Estimated by a model fitted to DFT

Cmcm ScGe(001) on Fm-3m PbSe(110) by ML-predicted r2SCAN+rVV10 (remark: this method failed a lab check: work of separation) -> work of separation 1.03 J m⁻²
ErMg(110) on a Mo2B(001) substrate by ML-predicted r2SCAN+rVV10 -> work of separation 3.47 J m⁻²
TiSi2(111) [Fddd] on an ErSb(100) substrate by ML-predicted r2SCAN+rVV10 -> work of separation 1.23 J m⁻²
Im-3m Na(110) on Cmmm Ta5B6(010) by ML-predicted r2SCAN+rVV10 -> work of separation 1.77 J m⁻²
SrTl(111) on a Ba2MgWO6(111) substrate by ML-predicted r2SCAN+rVV10 (remark: this method failed a lab check: work of separation) -> work of separation 1.82 J m⁻²
Bi4Se3(0001) on a Mg2Ge(111) substrate by ML-predicted r2SCAN+rVV10 (remark: this method failed a lab check: work of separation) -> work of separation 0.87 J m⁻²
LaLuO3(100) on a LaRhO3(001) substrate by ML-predicted r2SCAN+rVV10 -> work of separation 2.93 J m⁻²
Cr2AlC(10-10) on a LaPd3(110) substrate by ML-predicted r2SCAN+rVV10 -> work of separation 2.73 J m⁻²
Fm-3m CoSi2(110) on C2/c BiVO4(010) by ML-predicted r2SCAN+rVV10 (remark: this method failed a lab check: work of separation) -> work of separation 1.22 J m⁻²
Nb3Ge(100) on a NaF(100) substrate by ML-predicted r2SCAN+rVV10 (remark: this method failed a lab check: work of separation) -> work of separation 0.64 J m⁻²
IrO2(100) on a Ba2HfS4(110) substrate by ML-predicted r2SCAN+rVV10 (remark: this method failed a lab check: work of separation) -> work of separation 1.61 J m⁻²
Th2N2Te(103) on a Li3Sb(111) substrate by ML-predicted r2SCAN+rVV10 -> work of separation 0.8 J m⁻²
Pd3P2S8(0001) on a KN3(100) substrate by ML-predicted r2SCAN+rVV10 -> work of separation 0.15 J m⁻²
NiGe(011) on a Ni3B(001) substrate by ML-predicted r2SCAN+rVV10 -> work of separation 4.3 J m⁻²
Be(0001) deposited on β-YF3-type YF3(001) by ML-predicted r2SCAN+rVV10 (remark: this method failed a lab check: a work of adhesion's change between two substrates) -> work of separation 0.53 J m⁻²
Ba3SnO(110) on a SrRuO3(010) substrate by ML-predicted r2SCAN+rVV10 -> work of separation 1.8 J m⁻²
LaMg2(111) on a CaTi2O4(021) substrate by ML-predicted r2SCAN+rVV10 -> work of separation 2.64 J m⁻²
ZrMo2(100) on a ScNiSb(100) substrate by ML-predicted r2SCAN+rVV10 (remark: this method failed a lab check: work of separation) -> work of separation 2.9 J m⁻²
HfC(100) on a PdCoO2(01-12) substrate by ML-predicted r2SCAN+rVV10 -> work of separation 1.64 J m⁻²
R3m MoS2(0001) on Fm-3m SnF3(111) by ML-predicted r2SCAN+rVV10 -> work of separation 0.16 J m⁻²
Ta2Si(101) on a TiB2(10-11) substrate by ML-predicted r2SCAN+rVV10 -> work of separation 4.27 J m⁻²
Pm-3m VIr3(111) on R-3m Y2C(0001) by ML-predicted r2SCAN+rVV10 -> work of separation 3.86 J m⁻²
V2AlC(0001) on a NiAl(110) substrate by ML-predicted r2SCAN+rVV10 -> work of separation 4.48 J m⁻²
LiPb(10-11) on a TiSi(210) substrate by ML-predicted r2SCAN+rVV10 -> work of separation 1.29 J m⁻²
Pt(001) deposited on N-terminated antiperovskite-type Ti3AlN(001) by ML-predicted r2SCAN+rVV10 (remark: this method has passed no lab check, and failed one on pairs that react) -> work of separation 4.75 J m⁻²
Fd-3m NdMg2(111) on Fm-3m HfO2(111) by ML-predicted r2SCAN+rVV10 (remark: this method failed a lab check: work of separation) -> work of separation 1.42 J m⁻²
ScAl3(111) on a Ca2SnO4(010) substrate by ML-predicted r2SCAN+rVV10 (remark: this method failed a lab check: work of separation) -> work of separation 2.87 J m⁻²
W(110) deposited on zircon-type YPO4(100) by ML-predicted r2SCAN+rVV10 (remark: this method failed a lab check: a work of adhesion's change between two substrates) -> work of separation 1.03 J m⁻²
rhombohedral LaAlO3(0001) on a BaI2(001) substrate by ML-predicted r2SCAN+rVV10 -> work of separation 0.86 J m⁻²
orthorhombic CaSnO3(100) on a TlBr(110) substrate by ML-predicted r2SCAN+rVV10 -> work of separation 0.9 J m⁻²
Pm-3n Cr3Si(100) on I4/mmm Ba4As2O(001) by ML-predicted r2SCAN+rVV10 (remark: this method failed a lab check: work of separation) -> work of separation 1.52 J m⁻²
Ni(111) on PdSi(011) (MnP structure) by ML-predicted r2SCAN+rVV10 (remark: this method has passed no lab check, and failed one on pairs that react) -> work of separation 3.63 J m⁻²